- Tl₃AsS₄ in #173, temp. 300 K: ML-r2SCAN lattice contribution to thermal conductivity in the isotopically pure limit 0.33 W/mK
- CuAu(101)/TiSi-terminated Ti₅Si₃(0001) (Mn5Si3 structure) interface: ML-r2SCAN+rVV10 (remark: this method failed a lab check) ideal work of separation 2.92 J m-2
- Cr₃Ge on an AlP(001) substrate: ML-r2SCAN with HSE06 band edges (remark: this method failed a lab check) n-SBH 0.69 eV
- R-3m RbSmO2(0001) on P-3m1 ZrS2(0001): ML-r2SCAN+rVV10 with HSE06 band edges (remark: 4f levels left out) hole barrier from the film into the substrate 0.72 eV